Hg0.25Zn0.75Se/Hg0.25Zn0.5Mg0.25S on AlAs0.125Sb0.875(110); ML-HSE06 with spin–orbit coupling (remark: this method failed a lab check); CBO (Hg0.25Zn0.5Mg0.25S − Hg0.25Zn0.75Se) 0.18 eV
BaTiO3 (Pm-3m), Ba hopping between interstitial positions, ion charge: 2, path: the easiest; ML-r²SCAN on a learned potential's paths; migration energy ΔE_m 0.43 eV
amorphous SiO2–HfO2 dielectric stack incorporating a layer of Gd–Ho–O with cation fractions of 50% Gd and 50% Ho; ML-r²SCAN (remark: a learned potential made the glass; this method failed a lab check; the HfO2 is largely crystalline); threshold voltage shift -0.389 V
Al5AsN4 (Cmc2_1); ML-r²SCAN+rVV10; K_0 169 GPa